At the ML-r2SCAN with HSE06 band edges level, TiFe2 on ZnO(0001) (remark: this method failed a lab check) shows an electron barrier of -0.7 eV. At the ML-HSE06 on a learned potential's paths level, migration of the Y vacancy in S1 Se2 Y2 (space group R-3m) (ion charge: 3, path: the easiest) shows a migration barrier of 1.4 eV. According to ML-DD-RSH-CAM, the point defect V(C) in C6H4TlNO3 (space group P2_1/c) (remark: further charges may be stable) has a transition level above valence band (+1/0) of 1.1 eV. According to ML-r²SCAN, Ge5 Mn12 (space group R32) has a bulk modulus of 77 GPa. According to ML-r2SCAN+rVV10 with HSE06 band edges, the point defect Ba(Rb) in rubidium hexachloroplatinate(IV) (space group Fm-3m) (in the growth environment that most promotes this defect) (remark: further charges may be stable) has a formation energy with Fermi level in mid gap of -0.1 eV. According to ML-r²SCAN, Br21 Cs8 I3 Li4 Tb4 (space group Fm-3m) has a formation energy of -2.0 eV/atom. At the ML-r2SCAN+rVV10 level, Ag1 Li2 Nb1 S4(0 1 0) (space group Pmn2_1) shows a surface energy of 0.3 J/m2. According to ML-r2SCAN with HSE06's shift, glassy (Si0.73Zr0.27)O2 (remark: a learned potential made the glass; this method failed a lab check) has a predicted Tauc gap of 5.9 eV. At the ML-PBE0 level, Hf2 O8 Ta1 Y1 (space group Immm) (remark: without LO-TO splitting) shows a highest zone-center phonon frequency of 826 cm-1. According to ML-r2SCAN with HSE06 band edges, Sc5Sn3/ZnO(000-1) (remark: this method failed a lab check) has an electron barrier of 0.0 eV. At the ML-HSE06 with spin–orbit coupling level, the Al0.125Ga0.875P0.625Sb0.375/InAsP (P fraction 0.75) heterojunction on a (001) InP substrate (remark: this method failed a lab check) shows an electron barrier from the first layer into the second of -0.4 eV. According to ML-r²SCAN, As1 La1 Mg1 O1 (space group P4/nmm) has a bulk modulus of 69 GPa. At the ML-HSE level, rubidium hexafluoroniobate (space group R-3) shows an electronic permittivity of 2.1. According to ML-r2SCAN+rVV10 with HSE06 band edges, the SrMg2N2(10-11)/SrTiO3(110) heterointerface has a valence offset (film less substrate) of 2.6 eV. At the ML-evGW0 level, As6 Cs2 Si3 Sn3 (space group Pcca) shows a predicted band gap of 1.9 eV. According to ML-r2SCAN+rVV10, glassy Ga/W-doped SnO2 (14 cation % Ga and 5 cation % W) (remark: a learned potential made the glass) has a density of 6.5 g/cm³.